Rough figures, taken from calculations and perturbed at random

Formula; Space group; Case; Functional; Remark; Result
4H-silicon carbide; P6_3mc; As_Si-C_i associate; approximate HSE06; -; E(0/+) - E_VBM 2.04 eV
β-gallium(III) oxide; C2/m; migration of the Be_Ga–V_Ga pair, charge state -4; approximate r2SCAN; The guest and the vacancy have formal charges of one sign, so they may repel, and be kept together only by the definition; migration barrier E_m in the [0 0 1] direction 1.93 eV
θ-aluminum oxide; C2/m; Ga_Al-Ga_Al associate; approximate HSE06; -; association energy for p-type limit, E_F = E_v (positive = bound) -0.5 eV
fluorite calcium fluoride; -; La_Ca-V_F associate; approximate HSE06; -; E(0/+) - E_VBM 7.89 eV
m-zirconium dioxide; -; Ge_Zr-F_i associate; approximate HSE06; "Ge_Zr–F_i can rearrange into a lower defect; F_i can rearrange into a lower defect"; association energy for E_F = E_v + E_g/2 (positive = bound) 0.09 eV
h-BN; P63/mmc; O on N's site next to interstitial H; approximate HSE06; -; association energy for O_N• + H_i′ -> (O_N-H_i)× (positive = bound) 2.15 eV
zincblende SiGe; -; C_Si-V_Si associate, ordered alloy structure; approximate HSE06; "C_Si–v_Si(-2) can rearrange into a lower defect; C_Si–v_Si can rearrange into a lower defect; C_Si(0) can rearrange into a lower defect"; association energy for C_Si× + V_Si′′ -> (C_Si-V_Si)′′ (positive = bound) 0.23 eV
fcc rhodium metal; Fm-3m; migration of the Cr_Rh–V_Rh pair; approximate r2SCAN; -; 3D migration barrier 1.51 eV
wurtzite aluminum nitride; P6_3mc; Zn_Al-H_i associate; approximate HSE06; -; association energy for Zn_Al× + H_i• -> (Zn_Al-H_i)• (positive = bound) 0.52 eV
diamond cubic silicon; -; N_Si-H_i associate; approximate HSE06; -; association energy for N_Si′ + H_i• -> (N_Si-H_i)× (positive = bound) 2.1 eV
C; Fd-3m; B on C's site next to Si on C's site; approximate HSE06; -; association energy for B_C′ + Si_C× -> (B_C-Si_C)′ (positive = bound) -1.03 eV
Si3N4; P63/m; Fe migration by the interstitial mechanism, β-phase, charge 0, unpaired electrons: 2; approximate r2SCAN; -; migration barrier E_m in the [0 0 1] direction 0.02 eV
monoclinic HfO2; P21/c; Si on Hf's site next to Sr on Hf's site; approximate HSE06; "the host may rearrange around Si_Hf–Sr_Hf(0); the host may rearrange around Sr_Hf(0)"; association energy for Si_Hf× + Sr_Hf× -> (Si_Hf-Sr_Hf)× (positive = bound) 1.58 eV
zincite (zinc(II) oxide); -; Na_Zn-H_i associate; approximate HSE06; a level of Na_Zn may be missing; association energy for E_F = E_v + E_g/2 (positive = bound) 1.03 eV
zincblende gallium(III) arsenide; F-43m; Cu_Ga-Si_Ga associate; approximate HSE06; -; association energy for neutral defects (positive = bound) 2.35 eV
anatase titania; I4_1/amd; Al_Ti-Nb_Ti associate; approximate HSE06; -; association energy for Al_Ti′ + Nb_Ti• -> (Al_Ti-Nb_Ti)× (positive = bound) 0.2 eV